Estimates from a network trained on simulations for materials that may not exist (not simulated directly):

compound & space group & theory & electronic DOS at the Fermi energy [per eV per atom] \\
\hline
AuLaC2 & Cc & ML-r2SCAN meta-GGA & 0.26 \\
Ba6Y15Mg12Pd2 & P4/mmm & ML-r2SCAN meta-GGA & 0.9 \\
Y2FeRuIr2 & Pm & ML-r2SCAN+rVV10 & 0.57 \\
Sn2Al4Au3Ca2 & Cmmm & ML-r2SCAN meta-GGA & 0.33 \\